A fitted model's guesses for real and hypothetical materials (not simulated directly).

ML-r2SCAN, quasi-harmonic to first order predicts that ZrSb2H (space group R3m, #160) has a mean linear thermal expansion coefficient at 300 K from r2SCAN of 12 ppm/K.

ML-r2SCAN, quasi-harmonic to first order predicts that the cadmium iridium oxide Cd2IrO4 (space group C2/m, #12) has a mean linear thermal expansion coefficient at 300 K from r2SCAN of 8 ppm/K.

ML-r²SCAN predicts that the thallium tantalum sulfide Tl3TaS2 (space group R3m, #160) has an average linear thermal expansion coefficient at 300 K of 20 ppm/K.

ML-r2SCAN, quasi-harmonic to first order gives the iridium platinum phosphide IrPtP4 (space group P21/c, #14) a mean linear thermal expansion coefficient at 300 K from r2SCAN of 5 ppm/K.

ML-r²SCAN predicts that H6C5N4O2 (space group P-31c) has an average linear thermal expansion coefficient at 300 K of 24 ppm/K.

ML-r²SCAN gives the copper cadmium tin sulfide Cu2CdSnS4 (space group I-42m, #121) an average linear thermal expansion coefficient at 300 K of 9 ppm/K.

ML-r²SCAN gives P2O5 (space group C2/c, #15) an average linear thermal expansion coefficient at 300 K of 6 ppm/K.

ML-r²SCAN gives Al8As7N (space group F-43m, #216) an average linear thermal expansion coefficient at 300 K of 5 ppm/K.